Properties predicted by machine learning for real and hypothetical materials (not first-principles results).

Calculations on cubic TaNb4C4 [Im-3m] with ML-r²SCAN yield a predicted VBM–CBM gap of 0.0 eV.
With ML-r²SCAN+rVV10, we obtain for monoclinic C2H8P2 [P2_1/c] an effective mass of holes of 2.3 m_0.
Calculations on the trigonal Hf2N2S(01-11)/trigonal Se(10-10) interface with ML-r²SCAN+rVV10 (remark: this method failed a lab check) yield an interface separation energy of 0.4 J/m².
With ML-r²SCAN, we obtain for CaW on top of a-Al2O3 (remark: a learned potential made the glass) a work per unit area to separate the interface without relaxation of 2.5 J/m².